# Approximate values from a learned model for known or invented materials (not simulated directly)

Pa<sub>3</sub>CoNi<sub>2</sub>Br<sub>7</sub>O<sub>7</sub> [P1] | ML-r²SCAN+U+rVV10 shifted to the HSE06 gap | threshold energy for direct absorption of 10 per micrometer: 3.90 eV
Ge2SSe [P42/n], interstitial H, in the growth that favours it most | ML-r²SCAN+rVV10 with HSE06 band edges (remark: further charges may be stable) | E<sub>f</sub>(q = -1, E<sub>F</sub> = E<sub>VBM</sub>): 2.38 eV